Estimates for ideal, clean interfaces

Q: What does surrogate r2SCAN+rVV10 give for an indium phosphide (110)/scandium aluminate (001) stack?
A: The work of separation is 0.8 J/m².

Task: estimate the surrogate r2SCAN+rVV10 result for P-62m SrAs(10-10) on Fm-3m CsF(100).
Answer: work of separation 0.6 J/m²

Task: estimate the surrogate r2SCAN+rVV10 result for Pnma SrCaSn(100) on P4/nmm Ba2OTe(001).
Answer: work of separation 0.7 J/m²

Task: estimate the surrogate r2SCAN+rVV10 result for a fcc cobalt(111)/nickel monosilicide (011) stack.
Answer: work of separation 3.4 J/m²

Q: What does surrogate r2SCAN+rVV10 give for Fm-3m HfB12(111) on Fddd RuAl2(001) (remark: this method failed a lab check: work of separation)?
A: The work of separation is 4.3 J/m².

Task: estimate the surrogate r2SCAN+rVV10 result for the interface between CuZn(110) and gallium oxide (0001) (corundum structure) (remark: this method failed a lab check: a work of adhesion's change between two substrates).
Answer: work of separation 1.4 J/m²

Task: estimate the surrogate r2SCAN+rVV10 result for a gold(110)/RbHgF$_3$(110) stack (remark: this method failed a lab check: work of separation).
Answer: work of separation 1 J/m²

Q: What does surrogate r2SCAN+rVV10 give for a FeNi(001)/yttrium tetraboride (001) stack?
A: The work of separation is 4.5 J/m².

Task: estimate the surrogate r2SCAN+rVV10 result for Pm-3m ScPt(110) on F-43m ZnSe(110) (remark: this method failed a lab check: work of separation).
Answer: work of separation 1.4 J/m²

Task: estimate the surrogate r2SCAN+rVV10 result for an yttrium dodecaboride (110)/PtIn$_2$(110) stack.
Answer: work of separation 2.3 J/m²

Q: What does surrogate r2SCAN+rVV10 give for NiAl(110) on V2O5(001) (shcherbinaite structure) (remark: this method failed a lab check: a work of adhesion's change between two substrates)?
A: The work of separation is 1.4 J/m².

Q: What does surrogate r2SCAN+rVV10 give for P4/nmm InBi(001) on Pnma ZrGe(001)?
A: The work of separation is 1 J/m².

Task: estimate the surrogate r2SCAN+rVV10 result for a fcc cobalt(110)/magnesium fluoride (110) stack (remark: this method failed a lab check: work of separation).
Answer: work of separation 0.6 J/m²

Task: estimate the surrogate r2SCAN+rVV10 result for Fm-3m Au(110) on P-4m2 AlGaAs2(001) [zincblende (100)] (remark: this method failed a lab check: work of separation).
Answer: work of separation 1.5 J/m²

Q: What does surrogate r2SCAN+rVV10 give for a NiMnSb(100)/NdCd(110) stack?
A: The work of separation is 2.6 J/m².

Task: estimate the surrogate r2SCAN+rVV10 result for a nickel arsenide (10-10)/divanadium carbide (110) stack.
Answer: work of separation 4.8 J/m²

Q: What does surrogate r2SCAN+rVV10 give for Fm-3m Co2MnSn(110) on P42/mnm MnO2(100) (remark: this method failed a lab check: work of separation)?
A: The work of separation is 2 J/m².

Task: estimate the surrogate r2SCAN+rVV10 result for a palladium(110)/Ca$_2$ZnN$_2$(001) stack (remark: this method failed a lab check: work of separation).
Answer: work of separation 1.8 J/m²

Task: estimate the surrogate r2SCAN+rVV10 result for a barium nickelate (10-10)/barium antimonate (11-20) stack.
Answer: work of separation 0.7 J/m²

Q: What does surrogate r2SCAN+rVV10 give for P6/mmm TaB2(10-11) on P63/mmc Dy(10-11)?
A: The work of separation is 3.2 J/m².

Task: estimate the surrogate r2SCAN+rVV10 result for a praseodymium hexaboride (111)/antimony(0001) stack.
Answer: work of separation 0.5 J/m²

Task: estimate the surrogate r2SCAN+rVV10 result for a SrNbO$_3$(101)/TiAlN$_2$(110) [rock salt (100)] stack.
Answer: work of separation 3.5 J/m²

Q: What does surrogate r2SCAN+rVV10 give for a bismuth dioxide (100)/SiGe(110) stack?
A: The work of separation is 1.9 J/m².

Q: What does surrogate r2SCAN+rVV10 give for a rhodium(111)/tantalum hemicarbide (0001) stack?
A: The work of separation is 6.3 J/m².